Learned estimates of DFT results for known or invented materials (not first-principles results).

ML-HSE06+SOC run on AlAsSb (Sb fraction 0.0625)/ZnCdS (Zn fraction 0.6875), pseudomorphic on AlAs₀.₇₅P₀.₂₅(001) (remark: this method failed a lab check) finished: valence band lineup (AlAs₀.₉₃₇₅Sb₀.₀₆₂₅ measured from Zn₀.₆₈₇₅Cd₀.₃₁₂₅S) = 1.2 eV